ML estimates for real and hypothetical materials (not simulated directly).

ML-r²SCAN+rVV10 gives amorphous 51.8ZnO–23.8GeO$_2$–20.7WO$_3$–3.6Al$_2$O$_3$ (mol%) (remark: a learned potential made the glass) a formation energy relative to the pure elements of -1.93 eV per atom.
ML-r²SCAN+rVV10 gives amorphous 52.5MgO–38.3HfO$_2$–9.3Al$_2$O$_3$ (mol%) (remark: a learned potential made the glass) a formation energy relative to the pure elements of -3.32 eV per atom.
ML-r²SCAN+rVV10 predicts that amorphous 56.5HfO$_2$–38.7SiO$_2$–4.7Sc$_2$O$_3$ (mol%) (remark: a learned potential made the glass) has a formation energy relative to the pure elements of -3.42 eV per atom.
ML-r²SCAN+rVV10 gives amorphous Al$_{0.7}$Mg$_{0.3}$O$_{0.982}$N$_{0.245}$ (remark: a learned potential made the glass) a formation energy relative to the pure elements of -2.73 eV per atom.
ML-r²SCAN+rVV10 predicts that amorphous Si38In26Co21Y15 oxide (remark: a learned potential made the glass) has a formation energy relative to the pure elements of -2.64 eV per atom.
ML-r²SCAN+rVV10 predicts that amorphous 81Al$_2$O$_3$–19Lu$_2$O$_3$ (mol%) (remark: a learned potential made the glass) has a formation energy relative to the pure elements of -3.34 eV per atom.
ML-r²SCAN+rVV10 predicts that amorphous 74SrO–20HfO$_2$–6WO$_3$ (mol%) (remark: a learned potential made the glass) has a formation energy relative to the pure elements of -3.21 eV per atom.
ML-r²SCAN+rVV10 predicts that amorphous Ge$_{45}$Sb$_4$Te$_{41}$Se$_{10}$ (remark: a learned potential made the glass) has a formation energy relative to the pure elements of 0.04 eV per atom.
ML-r²SCAN+rVV10 predicts that amorphous 65.6SiO$_2$–30.2CaO–4.2B$_2$O$_3$ (mol%) (remark: a learned potential made the glass) has a formation energy relative to the pure elements of -3.06 eV per atom.
ML-r²SCAN+rVV10 predicts that amorphous 86HfO$_2$–14SiO$_2$ (mol%) (remark: a learned potential made the glass) has a formation energy relative to the pure elements of -3.62 eV per atom.
ML-r²SCAN+rVV10 predicts that amorphous Ge$_{13}$S$_{87}$ (remark: a learned potential made the glass) has a formation energy relative to the pure elements of -0.05 eV per atom.
ML-r2SCAN meta-GGA gives amorphous Fe$_{60}$Co$_{20}$Si$_{15}$B$_5$ (remark: a learned potential made the glass) a formation energy relative to the pure elements of -0.04 eV per atom.